At the ML-r2SCAN+rVV10 level, orthorhombic AlInN₂(110) [wurtzite (10-10)]/orthorhombic MgGeN₂(010) (remark: this method failed a lab check) shows a work of separation of 2.61 J/m^2.

At the ML-HSE06 level, C₃HF₆KO₄S₂ (C2/c, no. 15) shows a predicted bandgap energy of 6.94 eV.

According to an ML model of a dielectric-dependent hybrid+SOC, the junction between LaₓBi₁₋ₓInO₃ (x = 0.5) and SrₓPb₁₋ₓTiO₃ (x = 0.5), pseudomorphic on SrZrO₃(001) (remark: this method failed a lab check) has a conduction band offset (Sr₀.₅Pb₀.₅TiO₃ relative to La₀.₅Bi₀.₅InO₃) of -1.15 eV.

At the ML-r2SCAN level, PdInV₂F₁₂ (P1̄, no. 2) shows a rigidity modulus of 22.6 GPa.

According to ML-r2SCAN+rVV10, a LiGeBr₃(0 0 1) slab (Pnma, no. 62) has a surface formation energy of 0.18 J/m^2.

According to ML-r2SCAN, an AgSmS₂(1 0 0) slab (P1, no. 1) has a surface formation energy of 0.53 J/m^2.

At the ML-HSE06 level, Cd₂HgTe₂S (Cmc2₁, no. 36) shows a high-frequency relative permittivity of 7.38.

According to ML-r2SCAN, Ta3In (R3m) has an electron-phonon resistivity at 300 K of 81 micro-ohm cm.

According to ML-r2SCAN with HSE06 band edges, antisite La on the S sublattice (LaS) in LaS₂H (P2₁/m, no. 11) (remark: further charges may be stable) has a (1-/0) defect level above the top of the valence band of 2.81 eV.

According to ML-r2SCAN, Mo₄Nd₂SrO₁₆ (C2/c, no. 15) has a m_h of 6.2 m_e.

At the ML-r2SCAN+rVV10 with HSE06 band edges level, cubic Ge(100) covered by monoclinic XeF₄(111̄), coincidence cell 2 shows a valence band offset (XeF₄ relative to Ge) of -2.81 eV.

At the ML-r2SCAN+rVV10 level, the CuSe homobilayer (remark: this method failed a lab check) shows a work of separation of 0.374 J/m^2.

At the ML-HSE06 level, Pb3MgI8 (Cmme) shows a predicted bandgap energy of 2.99 eV.

At the ML-r2SCAN with HSE06's shift level, amorphous Ta₂O₅-Y₂O₃ (33 mol% Y₂O₃, balance Ta₂O₅) (remark: a learned potential made the glass; this method failed a lab check) shows a predicted Tauc gap of 4.84 eV.

At the ML-r2SCAN+U level, Ca2LaMoO6 (P21/c) shows an average electron effective mass of 1.68 m_e.

According to ML-r2SCAN with HSE06's shift, amorphous Ge44Ga30Ti26 (remark: a learned potential made the glass; this method failed a lab check) has a predicted Tauc gap of 1.87 eV.